# Predictions of a model fitted to DFT for known or invented materials

With ML-r²SCAN+rVV10 with HSE06 band edges, we obtain for a GaP(110) [F$\bar{4}$3m]/CaZrO$_{3}$(001) [Pnma] stack a valence band offset (GaP relative to CaZrO$_{3}$) of 3.2 eV.
Calculations on a SrIn$_{2}$P$_{2}$(0001) [P6$_{3}$/mmc]/ZrSiO$_{4}$(100) [I4$_{1}$/amd] stack with ML-r²SCAN+rVV10 with HSE06 band edges yield a valence band offset (SrIn$_{2}$P$_{2}$ relative to ZrSiO$_{4}$) of 4.5 eV.
Calculations on I-42d ZnSnSb2(110) on F-43m GaAs(111)B, fit 2 with ML-r²SCAN+rVV10 with HSE06 band edges yield a valence band offset (ZnSnSb$_{2}$ relative to GaAs) of 0.3 eV.
Calculations on a CsPbCl$_{3}$(100) [Pm$\bar{3}$m]/K$_{3}$As(0001) [P6$_{3}$/mmc] stack with ML-r²SCAN+rVV10 with HSE06 band edges yield a valence band offset (CsPbCl$_{3}$ relative to K$_{3}$As) of -1.0 eV.
Calculations on an InGaN$_{2}$(100) [Pmc2$_{1}$] [wurtzite (11-20)]/AgScO$_{2}$(01$\bar{1}$2) [R$\bar{3}$m] stack with ML-r²SCAN+rVV10 with HSE06 band edges yield a valence band offset (InGaN$_{2}$ relative to AgScO$_{2}$) of 0.7 eV.
With ML-r²SCAN+rVV10 with HSE06 band edges, we obtain for R-3m Sb2Te3(0001) on Fm-3m LaN(100), fit 2 a valence band offset (Sb$_{2}$Te$_{3}$ relative to LaN) of 0.0 eV.
With ML-r²SCAN+rVV10 with HSE06 band edges, we obtain for a Cs$_{2}$TeBr$_{6}$(111) [Fm$\bar{3}$m]/BaGeO$_{3}$(001) [P2$_{1}$2$_{1}$2$_{1}$] stack a valence band offset (Cs$_{2}$TeBr$_{6}$ relative to BaGeO$_{3}$) of 0.5 eV.
Calculations on a PbS(110) [Fm$\bar{3}$m]/GaN(110) [F$\bar{4}$3m] stack with ML-r²SCAN+rVV10 with HSE06 band edges yield a valence band offset (PbS relative to GaN) of 1.4 eV.
With ML-r²SCAN+rVV10 with HSE06 band edges, we obtain for a ScN(100) [Fm$\bar{3}$m]/Cu$_{2}$ZnGeTe$_{4}$(100) [I$\bar{4}$] stack, fit 2 a valence band offset (ScN relative to Cu$_{2}$ZnGeTe$_{4}$) of -0.2 eV.
Calculations on a Ge$_{2}$ON$_{2}$(100) [Cmc2$_{1}$]/BeO(0001)A [P6$_{3}$mc] stack with ML-r²SCAN+rVV10 with HSE06 band edges yield a valence band offset (Ge$_{2}$ON$_{2}$ relative to BeO) of 1.6 eV.
With ML-r²SCAN+rVV10 with HSE06 band edges, we obtain for Fm-3m CaF2(110) on P42/mnm CoF2(100) a valence band offset (CaF$_{2}$ relative to CoF$_{2}$) of -2.3 eV.
With ML-r²SCAN+rVV10 with HSE06 band edges, we obtain for R-3c GaF3(10-14) on Pnnm FeSe2(101) a valence band offset (GaF$_{3}$ relative to FeSe$_{2}$) of -5.4 eV.